barium scandium sulfide (BaSc4S6) in Cmcm by ML-r²SCAN => elastic constant C44 35.3 GPa